Estimates for ideal, clean interfaces

## orthorhombic MoP2(111)/hexagonal Nd(0001) stack
ML-r2SCAN+rVV10 results
work of separation: 2.92 J/m^2

## orthorhombic AlInN2(100) [wurtzite (11-20)]/cubic Li2S(111) stack
ML-r2SCAN+rVV10 results
work of separation: 0.94 J/m^2

## orthorhombic YGe(111)/body-centered tetragonal In(001) stack
ML-r2SCAN+rVV10 results
work of separation: 1.28 J/m^2

## tetragonal Ni2B(110)/trigonal CaO2H2(0001) stack
ML-r2SCAN+rVV10 results
remark: this method failed a lab check: work of separation
work of separation: 0.64 J/m^2

## cubic Xe(111)/cubic ScN(100) stack
ML-r2SCAN+rVV10 results
work of separation: 0.2 J/m^2

## cubic ZrRu(100)/fcc Cu(111) stack
ML-r2SCAN+rVV10 results
work of separation: 3.51 J/m^2

## LaOCl(001)–Pb(111) interface
ML-r2SCAN+rVV10 results
remark: this method failed a lab check: a work of adhesion's change between two substrates
work of separation: 0.29 J/m^2

## tetragonal TiSb2(101)/CsCl-type YbIn(111) stack
ML-r2SCAN+rVV10 results
work of separation: 1.72 J/m^2

## monoclinic Pt6Si5(001)/orthorhombic BaAg2(112) stack
ML-r2SCAN+rVV10 results
work of separation: 2.23 J/m^2

## trigonal Ni2In3(01-11)/layered antiperovskite Na4OI2(001) stack
ML-r2SCAN+rVV10 results
remark: this method failed a lab check: work of separation
work of separation: 0.29 J/m^2

## C49 ZrSi2(010)/cubic YIr2(100) stack
ML-r2SCAN+rVV10 results
work of separation: 5 J/m^2

## rhombohedral RbLaSe2(10-14)/tetragonal TeO2(101) stack
ML-r2SCAN+rVV10 results
work of separation: 0.7 J/m^2